Within ML-HSE06, nickel palladium fluoride (Ni2PdF6) in P-31m is found to have an estimated VBM–CBM gap of 4.01 eV. Within ML-r²SCAN, the Al_Si + Si_Al antisite pair in aluminum silicide (Al6Si5) in P21/m (charge: 0) is found to have a site-exchange energy for two neighboring atoms of 0.68 eV. Within ML-r²SCAN+rVV10, Pm-3m BaZrO3 (100) deposited on P-1 CaGe2O5 (010) (remark: this method failed a lab check) is found to have an ideal work of separation of 1.29 J/m². Within ML-r²SCAN+rVV10 with HSE06 band edges, Pmn21 Cu2ZnSiS4 (010)/P-3m1 Mg3Nb6O11 (0001) is found to have a hole barrier from Cu2ZnSiS4 into Mg3Nb6O11 of -1.51 eV. a-Ti0.28P0.63N0.09 (2.970 g/cm3) was studied in ML-r²SCAN+rVV10 (remark: a learned potential made the glass), where its energy of formation from the elements equals -0.42 eV atom⁻¹. The (201) surface of Ti9Te2 in Pbam was studied in ML-r²SCAN, where its vacuum work function equals 3.60 eV. Within ML-r²SCAN+rVV10 with HSE06 band edges, Fd-3m Si (100)/P63/mmc InSe (0001) is found to have a hole barrier from Si into InSe of 0.16 eV. Within ML-r²SCAN, lanthanum cadmium arsenide (LaCd3As3) in Pnma is found to have a m_h of 0.44 m0. sodium indium cadmium chloride (NaInCdCl6) in P-31c was studied in ML-r²SCAN+U+rVV10, where its m_h equals 6.3 m0. Within ML-r²SCAN, LaY5AgGe4Ir5 in P4/mmm is found to have an estimated VBM–CBM gap of 0.00 eV. a crystalline Cd/amorphous HfO2 stack was studied in ML-r²SCAN (remark: a learned potential made the glass; this method failed a lab check), where its effective work function of the metal on the dielectric equals 3.98 eV. Within ML-r²SCAN, IrSrTeO6 in P1 (remark: without LO-TO splitting) is found to have a highest phonon wavenumber at q = 0 (without LO–TO splitting) of 706 1/cm. Within ML-r²SCAN+rVV10, Im-3 IrAs3 (110) deposited on Pnma GeSe (100) (remark: this method failed a lab check) is found to have an ideal work of separation of 1.00 J/m². sodium cobalt tin oxide (Na2CoSnO4) in I-4 was studied in ML-r²SCAN+U, where its bulk modulus equals 68 GPa. the Sc-Zr-Al compound ScZrAl in I4mm was studied in ML-r²SCAN, where its modulus of rigidity (G) equals 46.5 GPa. Within ML-r²SCAN, Ca4CN4 in Pnma is found to have a modulus of rigidity (G) of 30.4 GPa.